Calculated results with some random noise added

ordered Hf0.5Zr0.5O2 [#7], Y_{Hf}-F_{O} pair, compositionally ordered alloy | approximate DFT-HSE06 | (+/0) donor level above the valence band 0.06 eV
monoclinic HfO2 [P21/c], interstitial N next to interstitial N | approximate DFT-HSE06 | (-/2-) double acceptor level above the valence band 3.3 eV